ML-r²SCAN predicts that intermetallic Ti₃NbMg₂ in P3̄m1, No. 164 has an interband ε2 averaged over 800–2500 nm of 44.7.